These calculated values have been blurred a little, so none is exact.

Question: For P replacing Ge or Si at the interface between Si0.5Ge0.5 and the Si(110) substrate (1.19×10¹⁴/cm²) (remark: the alloy is an ordered stand-in), what is the dopant energy on the Si lattice site in the third Si atomic layer from the interface, relative to the primary interface site in approximate HSE06? Answer: -0.01 eV.
For the band offset VBM(HfNI) − VBM(SnS2) for a SnS2/HfNI heterobilayer (remark: this method failed a lab check: barrier for holes), the approximate r2SCAN+rVV10 with HSE06 band edges value is 2.46 eV.
We report the approximate HSE06 migration barrier for 3D diffusion for Br migration by the interstitial mechanism in CdTe (F-43m, zinc-blende, charge +1) as about 0.73 eV.
For I dissolved in Pt at 450 K, the strongest segregation energy expected from approximate r2SCAN is -1.7 eV.
The approximate r2SCAN+rVV10 data give the ideal work of separation for orthorhombic LaYO3 (100) on tetragonal Ba2ZnN2 (001) as about 1.0 J/m².
Evaluating the three-dimensional diffusion barrier (upper limit) for tin hopping between interstitial positions in aluminum(III) oxide (C2/m, No. 12, θ-phase, q=0) with approximate r2SCAN gives about 3.23 eV.
Note on Pt migration by the vacancy mechanism in Ir (Fm-3m, fcc, on Ir's site, paired with a vacancy of Ir): diffusion activation energy with approximate r2SCAN is 4.3 eV.
Approximate HSE06 | the (P_Si–P_Si) defect complex in sinoite (disilicon dinitride oxide) | metastable (+/2+) CTL below the CBM | 2.38 eV
Here the dopant energy at the interface relative to that in bulk GaAs for Zn substituting for Al or Ga at the AlAs/GaAs(001) interface (1.56×10¹⁴/cm²) is given by approximate r2SCAN as about 0.0 eV.
The table lists the approximate r2SCAN energy change on moving the impurity from the main interface site to a substitutional site in the germanium interior for C in place of Ge at the interface of GaAs on Ge(110) (1.46×10¹⁴ per cm²) as 0.22 eV.
In approximate HSE06+SOC, the band offset VBM(CdS0.5Se0.5) − VBM(Hg0.25Zn0.625Cd0.125S0.5Te0.5) associated with the CdS1−xSex (x = 0.5)/Hg0.25Zn0.625Cd0.125S0.5Te0.5 heterojunction, coherently strained to (110)-oriented InP is -0.81 eV.
The approximate r2SCAN number for the dopant energy at the interface relative to that in bulk In0.5Al0.5P of Se incorporated on the P sublattice at the In0.5Al0.5P-on-In0.5Ga0.5P(001) interface (0.78×10¹⁴/cm²) is about -0.05 eV.
The electron injection barrier shift that approximate HSE06 (VASP, unrelaxed, k points: 2, spin orbit: False) assigns to Sn_Si on the film side of the a-Ti0.62(Si,Ge)0.38/Si0.5Ge0.5 interface (sample 3, site 1, coordination: 4 Ti + 3 Ge) is -0.01 eV.
